B1 Ge2 Mn2 Sc8 [I-42m]
functional: ML-DFT-r2SCAN
estimated E_gap: 0.00 eV

Mg4ZrHf3N8 [P-4]
functional: ML-DFT-r2SCAN
estimated E_gap: 1.38 eV